Estimated by a model fitted to DFT

4H-silicon carbide [P6_3mc, no. 186], Br_Si-B_Si complex; surrogate HSE06; binding energy (positive if they attract) (B_Si(-1) + Br_Si(-1) → B_Si–Br_Si(-2)) -0.02 eV
HZO (HfZrO4) [Pc, no. 7], V_Hf-Cu_Hf complex, long-range-ordered alloy; surrogate HSE06; binding energy (positive if they attract) (Cu_Hf(0) + v_Hf(0) → Cu_Hf–v_Hf(0)) 1.26 eV
α-quartz germania, Be_Ge-Be_Ge complex; surrogate HSE06; binding energy (positive if they attract) (Be_Ge(-1) + Be_Ge(-1) → Be_Ge–Be_Ge(-2)) 0.79 eV
ZnTe [F-43m], Ga on Zn's site next to Re on Zn's site; ML-HSE06; binding energy (positive if they attract) (Ga_Zn(+1) + Re_Zn(+1) → Ga_Zn–Re_Zn(+2)) -0.15 eV
monoclinic gallium(III) oxide, F_i-N_O complex; ML-predicted HSE06; binding energy (positive if they attract) (N_O(-1) + F_i(-1) → N_O–F_i(-2)) -0.31 eV
wurtzite GaN [P63mc], La on Ga's site next to interstitial Mn; ML-HSE06; binding energy (positive if they attract) (La_Ga(0) + Mn_i(+1) → La_Ga–Mn_i(+1)) 0.31 eV
zinc-blende gallium arsenide [F-43m, no. 216], I_As-Be_Ga complex; surrogate HSE06; binding energy (positive if they attract) (between neutral defects) 2.06 eV
wurtzite aluminum nitride [P6_3mc, no. 186], Cr_i-Mo_Al complex; ML-estimated HSE06; binding energy (positive if they attract) (Mo_Al(0) + Cr_i(+1) → Mo_Al–Cr_i(+1)) 1.17 eV
diamond-cubic germanium, C_i-Si_Ge complex; surrogate HSE06; binding energy (positive if they attract) (Si_Ge(0) + C_i(+1) → Si_Ge–C_i(+1)) 0.39 eV
cubic scandia, P_Sc-N_O complex; ML-predicted HSE06; binding energy (positive if they attract) (N_O(+1) + P_Sc(+2) → N_O–P_Sc(+3)) 0.86 eV
sinoite (disilicon dinitride oxide), V_N-Cl_N complex; ML-estimated HSE06; binding energy (positive if they attract) (Cl_N(+2) + v_N(-1) → Cl_N–v_N(+1)) 2.84 eV
zinc-blende ZnS [F-43m], Ba on Zn's site next to interstitial K; ML-predicted HSE06; binding energy (positive if they attract) (Fermi level at the conduction band's bottom) -0.07 eV
zinc-blende indium phosphide [F-43m, no. 216], Sr_In-Cl_P complex; ML-estimated HSE06; binding energy (positive if they attract) (Fermi level at the conduction band's bottom) 0.77 eV
diamond (C), Mn on C's site next to interstitial H; ML-predicted HSE06; binding energy (positive if they attract) (Mn_C(0) + H_i(0) → Mn_C–H_i(0)) 2.15 eV
B4 zinc oxide, Zn-site K paired with the Zn self-interstitial; surrogate HSE06; binding energy (positive if they attract) (K_Zn(-1) + Zn_i(+2) → K_Zn–Zn_i(+1)) 1.73 eV
IGZO (InGaZnO4) [P2/m, no. 10], In_i-Zn_Ga complex, long-range-ordered alloy; surrogate HSE06; binding energy (positive if they attract) (Fermi level at the conduction band's bottom) 1.06 eV
rutile titanium dioxide, Hf_Ti-Al_Ti complex; surrogate HSE06; binding energy (positive if they attract) (Al_Ti(-1) + Hf_Ti(0) → Al_Ti–Hf_Ti(-1)) -0.05 eV
monoclinic hafnia [P2_1/c, no. 14], Li_i-Y_Hf complex; estimated HSE06; binding energy (positive if they attract) (Y_Hf(-1) + Li_i(-1) → Y_Hf–Li_i(-2)) -0.02 eV
hexagonal lanthana, Cr_i-V_O complex; ML-predicted HSE06; binding energy (positive if they attract) (v_O(-1) + Cr_i(-1) → v_O–Cr_i(-2)) 1.18 eV
rock-salt magnesium oxide, Zn_Mg-Al_Mg complex; surrogate HSE06; binding energy (positive if they attract) (Al_Mg(+1) + Zn_Mg(+1) → Al_Mg–Zn_Mg(+2)) -0.28 eV
romarchite (tin monoxide), Cr_i-Zn_Sn complex; ML-estimated HSE06; binding energy (positive if they attract) (Zn_Sn(-1) + Cr_i(+2) → Zn_Sn–Cr_i(+1)) 1.94 eV
c-BN, Cu on B's site next to a vacancy of N; ML-predicted HSE06; binding energy (positive if they attract) (Cu_B(-2) + v_N(0) → Cu_B–v_N(-2)) 3.37 eV
α-quartz silica, Si_i-Ca_Si complex; ML-estimated HSE06; binding energy (positive if they attract) (Fermi level at the valence band's top) 2.46 eV
monoclinic ZrO2 [P21/c], Fe on Zr's site next to Zn on Zr's site; surrogate HSE06; binding energy (positive if they attract) (Fermi level at the host's own trapped hole's level) 0.21 eV